Machine-learning estimates, not calculations

cubic CuCl(110) on a cubic Rb2Te(110) substrate by estimated r2SCAN+rVV10 → work of separation 0.41 J/m²
cubic FeNi3(100) on a cubic IrP3(100) substrate by estimated r2SCAN+rVV10 (remark: this method failed a lab check: work of separation) → work of separation 3.99 J/m²
tetragonal TaAs(103) on a cubic Ca(111) substrate by estimated r2SCAN+rVV10 → work of separation 2.12 J/m²
In(101)/N-terminated antiperovskite-type Ti3AlN(001) interface by estimated r2SCAN+rVV10 (remark: this method has passed no lab check, and failed one on pairs that react) → work of separation 1.81 J/m²
tetragonal Ta2Se(001) on a cubic BN(110) substrate by estimated r2SCAN+rVV10 (remark: this method failed a lab check: work of separation) → work of separation 0.43 J/m²
cubic Pt(100) on a tetragonal MnPt(110) substrate by estimated r2SCAN+rVV10 → work of separation 4.54 J/m²
cubic CdS(110) on a monoclinic La2SiO5(10-1) substrate by estimated r2SCAN+rVV10 → work of separation 0.82 J/m²
monoclinic Pt3Si(11-1) on a cubic BaO(100) substrate by estimated r2SCAN+rVV10 (remark: this method failed a lab check: work of separation) → work of separation 1.08 J/m²
hexagonal Nb2GaC(0001) on a trigonal SiO2(10-10) substrate by estimated r2SCAN+rVV10 (remark: this method failed a lab check: work of separation) → work of separation 3.47 J/m²
trigonal IrGe4(10-10) on a cubic YSe(100) substrate by estimated r2SCAN+rVV10 → work of separation 1.52 J/m²
tetragonal TiAl3(101) on a tetragonal FePd(001) substrate by estimated r2SCAN+rVV10 → work of separation 4.36 J/m²
Cu3Au(111)/Fe2P-type Pd2Si(0001) interface by estimated r2SCAN+rVV10 (remark: this method has passed no lab check, and failed one on pairs that react) → work of separation 2.71 J/m²
monoclinic NbSb2(20-1) on a cubic TbMg(100) substrate by estimated r2SCAN+rVV10 → work of separation 2.63 J/m²
monoclinic CuAl(11-2) on a cubic CdF2(110) substrate by estimated r2SCAN+rVV10 (remark: this method failed a lab check: work of separation) → work of separation 1.38 J/m²
cubic TbZn(110) on a trigonal CaZn2As2(0001) substrate by estimated r2SCAN+rVV10 (remark: this method failed a lab check: work of separation) → work of separation 1.73 J/m²
tetragonal MoO2(100) on a cubic SrTl(110) substrate by estimated r2SCAN+rVV10 → work of separation 1.51 J/m²
cubic NiAl(110) on an orthorhombic MoO3(100) substrate by estimated r2SCAN+rVV10 (remark: this method failed a lab check: work of separation) → work of separation 1.15 J/m²
tetragonal ZrAl3(001) on a tetragonal LaSF(101) substrate by estimated r2SCAN+rVV10 (remark: this method failed a lab check: work of separation) → work of separation 1.22 J/m²
Cu(111)/CrB-type TaB(111) interface by estimated r2SCAN+rVV10 (remark: this method has passed no lab check, and failed one on pairs that react) → work of separation 3.65 J/m²
I4/mmm NbPd3(001) on Pm-3m ZrRu(110) by estimated r2SCAN+rVV10 → work of separation 4.35 J/m²
cubic ScPt3(100) on a monoclinic La2Si2O7(001) substrate by estimated r2SCAN+rVV10 (remark: this method failed a lab check: work of separation) → work of separation 1.37 J/m²
tetragonal ZrAl3(001) on a tetragonal CaGeN2(001) substrate by estimated r2SCAN+rVV10 (remark: this method failed a lab check: work of separation) → work of separation 2.57 J/m²
hexagonal Dy(10-11) on an orthorhombic PdGe(111) substrate by estimated r2SCAN+rVV10 → work of separation 3.37 J/m²
hexagonal Ti(10-10) on a tetragonal YSi2(103) substrate by estimated r2SCAN+rVV10 → work of separation 3.37 J/m²